Neural-network predictions for real and hypothetical materials:

V3Cr (Cm) / ML-r2SCAN meta-GGA / imaginary dielectric function ε_2 (interband only) at 1.25 eV 30